Approximate values: calculated results with some random noise added.

In the approximate r2SCAN+rVV10 description of Co(0001) on CdF2(111) (fluorite structure) (remark: this method failed a lab check: a work of adhesion's change between two substrates), the ideal work of separation is 1.05 J/m2.
Using approximate HSE06, we find that the band offset shift (In0.5Al0.5P − In0.5Ga0.5P) for Fe substituting for Al, Ga or In at the In0.5Al0.5P/In0.5Ga0.5P(001) interface (1.55×10¹⁴ per cm²) is about 0.0 eV.
In this work, the (0/1-) charge transition level above the VBM for Ge on Al's site next to a vacancy of O in alpha-Al2O3 (R-3c) (remark: Ge_Al–v_O can rearrange into a lower defect) at the approximate r2SCAN level is 4.95 eV.
Q: What is the approximate r2SCAN migration barrier along [0 0 1] for P migration by the interstitial mechanism in HfSiO4 (I41/amd, zircon-type, charge -1)? A: about 1.14 eV.
With exchange and correlation described by approximate PBE0, the pair binding energy (Mg_Hf[2-] + V_O[2-] ⇌ (Mg_Hf-V_O)[4-], > 0 is attractive) for Mg on Hf's site next to a vacancy of O in HfZrO4 (Pc, an ordered alloy) is about -0.48 eV.
Approximate HSE06 with spin–orbit coupling energy change on segregation from the bulk for wide sample 2 of the Si0.5Ge0.5/amorphous Ti0.50(Si,Ge)0.50 interface with As in place of Si at site 1 of layer 5 (surrounded by 1 Ge and 3 Si): -0.81 eV.
Note on Co2FeAl(100) [Fm-3m] with a ZrH2(101) [I4/mmm] overlayer: ideal work of separation with approximate r2SCAN+rVV10 is 3.9 J/m2.
As for the V_Si defect in 3C-carborundum (F-43m, cubic) (remark: v_Si can rearrange into a lower defect), the (0/1-) charge transition level below the CBM with approximate HSE06 comes out at 0.93 eV.
According to approximate PBE0, the pair binding energy (O_N[1+] + Zr_Al[1-] ⇌ (O_N-Zr_Al)[0], > 0 is attractive) for the (Zr_Al–O_N) defect complex in AlN (aluminium nitride) equals about 1.09 eV.
Checked the approximate PBE0 (1+/0) charge transition level above the VBM for N on O's site next to O on N's site in Si2N2O (Cmc21) and got about 1.11 eV.
